Estimates, from a fitted model

ML-estimated total thermal conductivity [W/(m K)]:
RbB₆SbO₁₂: 2.94
intermetallic HoPt₄Ga: 10.1
Te₃GaSi: 1.06
Mn₀.₈Ni₀.₂O (manganese nickel oxide): 6.3
Ba₂ZrTe₂S₂: 0.75
SmCV3: 12.4
Eu3TaO7: 1.91
intermetallic HfZnNi₄: 15.8
intermetallic LaRu₄In₁₂ (#204): 5.2
scandium digermanate: 7.2
CaEr₂Se₄ (calcium erbium selenide): 1.87
Si₀.₂₈Ge₀.₇₂: 24.6
Ca₂MnRh₄O₁₀ (calcium manganese rhodium oxide): 4.53
SbS₄: 1.68
GaS₂ (gallium sulfide) (#58): 3.30
SrZn(RuO₃)₂: 2.54